These calculated values have been blurred a little, so none is exact

Compound; System; Functional; Remark; Result
4H-silicon carbide; complex of vanadium substituting for Si and a Si monovacancy; approximate HSE; "vanadium_Si–v_Si can rearrange into a lower defect; v_Si can rearrange into a lower defect"; association energy (positive = bound) for (vanadium_Si-V_Si)⁻² formed from vanadium_Si⁻¹ + V_Si⁻¹ 0.37 eV
baddeleyite (zirconia); Cl-Ta pair (Cl_O–Ta_Zr); approximate HSE; -; association energy (positive = bound) for (Cl_O-Ta_Zr)⁺² formed from Cl_O⁺¹ + Ta_Zr⁺¹ -0.44 eV